Surrogate-model predictions

{"compound": "4H-SiC", "space_group": "P63mc", "system": "B_C-In_C complex", "method": "ML-estimated HSE06", "remark": "shallow levels aren't counted", "+1/0 charge-state transition energy above the VBM [eV]": 0.9}
{"compound": "wurtzite GaN", "space_group": "P63mc", "system": "single Sr atom replacing Ga with the Cu interstitial as its nearest neighbour", "method": "surrogate HSE06", "binding energy of the neutral pair [eV]": 3.41}
{"compound": "zinc-blende GaAs", "system": "first-neighbour pair formed by one Y atom in place of a host Ga atom and substitutional Lu on the Ga site", "method": "ML-HSE06", "energy released by the reaction Lu_Ga(0) + Y_Ga(0) → Lu_Ga–Y_Ga(0) [eV]": -0.05}
{"compound": "wurtzite AlN", "system": "single Mn atom replacing Al directly beside an interstitial Al atom", "method": "ML-estimated HSE06", "pair binding energy for a Fermi level at the conduction band's bottom [eV]": 1.34}
{"compound": "alpha-Al2O3", "space_group": "R-3c", "system": "Hf on Al's site next to Lu on Al's site", "method": "estimated HSE06", "remark": "shallow levels aren't counted", "transition level below conduction band (+1/0) [eV]": 1.73}
{"compound": "zinc-blende SiGe", "space_group": "F-43m", "system": "P_Ge-Sr_Si pair, an ordered alloy", "method": "ML-HSE06", "remark": "shallow levels aren't counted", "ε(+1/0) − E_V [eV]": 0.26}
{"compound": "HfZrO4", "space_group": "Pc", "system": "Be_Hf-Zn_Zr pair, an ordered alloy", "method": "ML-HSE06", "binding energy of the pair in charge state 0 [eV]": 1.63}
{"compound": "monoclinic ZrO2", "system": "B on the Zr sublattice directly beside a single F interstitial", "method": "estimated HSE06", "charge-conserving binding energy for B_Zr(-1) + F_i(-1) → B_Zr–F_i(-2) [eV]": 0.42}
{"compound": "monoclinic HfO2", "system": "Ag at a site normally held by Hf and Y substituting for Hf on neighbouring sites", "method": "ML-estimated HSE06", "remark": "shallow levels aren't counted", "-2/-3 charge-state transition energy above the VBM [eV]": 2.09}
{"compound": "zinc-blende GaSb", "system": "interstitial Zr in the 0 charge state", "method": "estimated HSE06", "hopping barrier for long-range diffusion [eV]": 1.57}
{"compound": "cuprite Cu2O", "system": "Fe interstitial [+3]", "method": "estimated HSE06", "diffusion barrier [eV]": 0.69}
{"compound": "β-Ga2O3", "system": "complex of Ti substituting for Ga and the Fe-on-Ga substitution at nearest-neighbour separation", "method": "ML-predicted HSE06", "binding energy (positive if they attract) (Fermi level at the host's own trapped hole's level) [eV]": -0.23}
{"compound": "hexagonal La2O3", "system": "complex of carbon at an oxygen site and a copper atom at an interstitial site", "method": "ML-HSE06", "complex binding energy, C_O(-2) + Cu_i(-1) → C_O–Cu_i(-3) [eV]": 0.6}
{"compound": "zircon-type HfSiO4", "system": "Be at a site normally held by Si and F on the O sublattice on neighbouring sites", "method": "surrogate HSE06", "remark": "shallow levels aren't counted", "charge transition level (-1/-3) below the conduction band minimum [eV]": 0.32}
{"compound": "zinc-blende AlAs", "system": "complex of Lu in place of one Al atom and an extra, interstitial H atom", "method": "ML-predicted HSE06", "neutral binding energy [eV]": 0.28}
{"compound": "ZnSe", "space_group": "F-43m", "system": "diffusing C interstitials carrying total charge 0, zinc-blende", "method": "ML-predicted HSE06", "diffusion barrier [eV]": 1.17}
{"compound": "bixbyite Sc2O3", "system": "V_O-C_i complex", "method": "surrogate HSE06", "energy gain upon v_O(+2) + C_i(+2) → v_O–C_i(+4) [eV]": 0.12}
{"compound": "diamond-cubic Ge", "space_group": "Fd-3m", "system": "zinc in place of one germanium atom next to a germanium interstitial", "method": "surrogate HSE06", "charge-neutral pair binding energy [eV]": 2.76}
{"compound": "alpha-quartz SiO2", "system": "defect pair of an interstitial vanadium atom and a sulfur-on-oxygen substitution", "method": "estimated DFT-HSE06", "remark": "shallow levels aren't counted", "(0/−1) charge transition level above the VBM [eV]": 6.54}
{"compound": "BN", "space_group": "F-43m", "system": "La_B–V_B pair carrying total charge -3, zinc-blende", "method": "surrogate r2SCAN", "migration barrier [eV]": 4.02}
{"compound": "silicon", "system": "interstitial C with the Pd_Si substitutional defect as its nearest neighbour", "method": "surrogate HSE06", "binding energy (positive if they attract) (Pd_Si(0) + C_i(0) → Pd_Si–C_i(0)) [eV]": 1.6}
{"compound": "rhombohedral LaAlO3", "system": "Sc on the La site beside K in place of one Al atom", "method": "ML-predicted HSE06", "remark": "shallow levels aren't counted", "thermodynamic 0/-1 level above the valence band [eV]": 1.51}
{"compound": "bixbyite In2O3", "system": "complex of the Al-on-In substitution and substitutional Be on the In site at nearest-neighbour separation", "method": "ML-estimated HSE06", "remark": "shallow levels aren't counted", "position of the +2/+1 level above the VBM [eV]": 0.49}
{"compound": "cubic InP", "space_group": "F-43m", "system": "Ca_In substitution next to a Mg atom occupying an In site", "method": "ML-estimated HSE06", "remark": "shallow levels aren't counted", "-1/-2 level below the conduction band minimum [eV]": 1.05}
{"compound": "anatase TiO2", "system": "W on the Ti site beside substitutional Ta on the Ti sublattice", "method": "surrogate HSE06", "remark": "shallow levels aren't counted", "(+2/+1) level measured from the valence band maximum [eV]": 3.47}
{"compound": "bixbyite Y2O3", "system": "Si on Y's site next to interstitial Na", "method": "ML-predicted HSE06", "energy released by the reaction Si_Y(-2) + Na_i(-1) → Si_Y–Na_i(-3) [eV]": 1.42}
{"compound": "C", "space_group": "Fd-3m", "system": "Fe_i interstitial paired with a H_i interstitial", "method": "ML-HSE06", "association energy for Fe_i(+1) + H_i(+1) → Fe_i–H_i(+2) [eV]": 0.43}
{"compound": "2H-MoS2", "system": "carbon interstitial paired with interstitial nitrogen", "method": "estimated HSE06", "neutral complex dissociation energy [eV]": 2.47}
{"compound": "InGaZnO4", "space_group": "P2/m", "system": "Ba_Ga-F_i pair, an ordered alloy", "method": "estimated HSE06", "remark": "shallow levels aren't counted", "+1/0 thermodynamic level (from VBM) [eV]": 0.54}
{"compound": "rutile SnO2", "system": "nearest-neighbour configuration of substitutional Ag on the Sn site and Hf substituting for Sn", "method": "ML-estimated HSE06", "pair binding energy for a Fermi level at the valence band's top [eV]": 0.3}
{"compound": "rutile GeO2", "system": "W on Ge's site next to interstitial H", "method": "ML-estimated HSE06", "pair binding energy at total charge +3 [eV]": -0.6}
{"compound": "YF3", "system": "F-site O with an adjacent F vacancy in charge state +2, orthorhombic", "method": "surrogate HSE06", "migration energy [eV]": 0.66}